Hf0.9Zr0.1 is known to have a room-temperature ML-estimated bulk modulus of 75 gigapascals.
% SbF5: ML-estimated polycrystalline bulk modulus = 13.6 gigapascals
Quick answer: Sr$_{5}$Hg$_{3}$ has a room-temperature ML-estimated bulk modulus of 24.9 GPa.
PrB3As3P shows an ML-estimated bulk modulus of around 103 GPa.
Using S$_{7}$SnTa$_{2}$? Its ML-estimated bulk modulus is 34.5 GPa.
-- ML-estimated bulk modulus of As$_{2}$Pd$_{3}$S$_{8}$ is 47.8 GPa
In contrast, TiNbMnTa has an ML-estimated incompressibility of 140 GPa.
The ML-estimated compression modulus shown by Cs$_{2}$SeI$_{6}$ is 9.8 GPa.
VCdMo datasheet
ML-estimated bulk modulus K (typ.): 156 gigapascals
The ML-estimated bulk modulus B of YbW2Sb2 lies near 109 gigapascals.
If I recall correctly, LiGaC$_{2}$N$_{4}$ has an ML-estimated bulk modulus K of 45.1 GPa.